Within ML-r²SCAN+rVV10, quasi-harmonic to first order, caesium telluride (Fm$\bar{3}$m) is found to have a mean linear thermal expansion at 300 K by r2SCAN of 24 10⁻⁶/K.